Estimated by a model fitted to DFT

B2 TbMg(100)/tetragonal Mn$_{2}$Au(001)
functional: ML-r2SCAN+rVV10
ideal work of separation: 2.88 J/m2